Values estimated by a neural network for real and hypothetical materials (not first-principles results)

At the ML-HSE level, triclinic Li8InAl6MoF32 in P-1, No. 2 shows an estimated band gap of 3.91 eV.

At the ML-r2SCAN+rVV10 level, the Zn(10-10)/1L MoTe2 contact shows a unrelaxed work of separation of 0.43 J/m².

According to ML-r²SCAN, the neutral Hf vacancy in monoclinic YHfRh in C2/m, No. 12 (Hf-rich conditions) has a formation energy of 2.59 eV.

At the ML-r²SCAN level, rhombohedral Ca2YPt9 in R-3m, No. 166 shows a formation energy of -0.88 eV/atom.

According to ML-r2SCAN+rVV10, trigonal ErHf3Nb2N6 in P-31m, No. 162 has a formation energy of -1.79 eV/atom.

At the ML-HSE06+SOC level, the InAlP (In fraction 0.1875)–In0.25Al0.75As0.875Sb0.125 heterointerface (substrate: InP(110)) (remark: this method failed a lab check) shows an electron barrier from the first layer into the second of 0.39 eV.

At the ML-r²SCAN level, cubic TmCuAgIn in F-43m, No. 216 shows a plasma frequency of 5.20 eV.

According to ML-r2SCAN+D3, Ge22S49Se17Si12 glass (remark: a learned potential made the glass) has a formation energy of -0.36 eV/atom.

According to ML-r2SCAN with HSE06 band edges, GaN(000-1) covered by Hf2Pd (remark: this method failed a lab check) has an electron barrier of 0.59 eV.

At the ML-r²SCAN level, cubic Sc15Si9Ir6Ru5 in Fm-3m, No. 225 shows a shear modulus of 77 GPa.

According to ML-r²SCAN, the (111) surface of Ba4Mo3Se7 in Fm-3m (from the bulk band edges) has an ionization potential of 3.46 eV.

At the ML-r2SCAN+rVV10 level, monoclinic YBi3S6 in P21/m, No. 11 shows an electron effective mass of 0.67 m_e.

According to ML-r²SCAN, monoclinic Sr3Bi2(PO4)4 in C2/c, No. 15 has a hole mass of 7.2 m_e.

According to ML-r²SCAN, tetragonal ThRhSi in P-4n2, No. 118 has a shear modulus of 38.7 GPa.

According to ML-r²SCAN, tetragonal Ga2AsSb in P-4m2, No. 115 has an electronic permittivity of 14.4.

At the ML-r2SCAN+rVV10 with HSE06 band edges level, a film of trigonal SrMg2As2(0001) on cubic GaP(110) shows a valence offset (film less substrate) of 0.08 eV.